README: all listed values are machine-learned estimates of what the stated method would give and should not be cited as calculations or measurements. Some random noise has been added.

Evaluating the bulk-to-interface transfer energy (dopant energy at the best interface site minus that in the semiconductor) for Li at an interstitial site at the interface of ZrW2 (relaxed from COD 1540828) on Si(111) (remark: an idealized interface) with ML-predicted r²SCAN gives -0.5 eV.
Using ML-predicted r²SCAN, we find that the segregation energy (dopant energy at the best interface site minus that inside the semiconductor) for a single P atom replacing Si at the plane of contact between LaOs2 and Si(111) (remark: an idealized interface) is about -1.6 eV.
Based on ML-predicted HSE06, the E$_{b}$ (> 0 is attractive) for neutral defects for Al on Sr's site next to interstitial B in tetragonal SrTiO3 (I4/mcm) is estimated at about 1.2 eV.
With the ML-predicted r²SCAN functional, the segregation energy (negative when the best interface site is more stable than a site inside the semiconductor) for Mo at an interstitial site at the interface of a-HfSiO4 on Si(001) (remark: an idealized interface; a learned potential made the glass) works out to 0.4 eV.
Question: For Au on Zn's site next to interstitial Ru in wurtzite ZnO (P63mc), what is the binding energy (positive if they attract) (between neutral defects) in ML-predicted HSE06? Answer: 3.8 eV.
The value we adopt for the ML-predicted r²SCAN bulk-to-interface segregation energy of an extra H atom between lattice sites at the interface between Bi and Si(111) (remark: an idealized interface) is about -1.4 eV.
For the binding energy of the complex (neutral defects, energy released on pairing) of a vacancy of Cu next to interstitial O in Cu2O (Pn-3m), ML-predicted HSE06 yields about 0.18 eV.
The value we adopt for the ML-predicted HSE06 binding energy of the complex (positive means attraction) for neutral defects of the F-W pair (F_O–W_Sn) in rutile SnO2 (P42/mnm) is 1.4 eV.
We consider the Cd(0001)/B-terminated aluminium diboride-structured AlB2(0001) interface with 0.29 ML of S (remark: not checked against measurements), for which the ML-predicted r²SCAN work of separation is about 0.7 J/m^2.
